Ba7 Cu1 Mo1 O20 V5 (P-1), neutral vacancy on the molybdenum sublattice (v_{Mo}), μ_Mo at the Mo-rich limit; ML-r2SCAN+U; formation energy 2.3 eV